Machine-learning estimates, not calculations

| formula | system | theory | fixed-charge binding energy for Al_Hf(-1) + O_i(0) → Al_Hf–O_i(-1) [eV] |
|---|---|---|---|
| monoclinic HfO2 | Al at a site normally held by Hf adjacent to an interstitial O atom | surrogate HSE06 | 0.63 |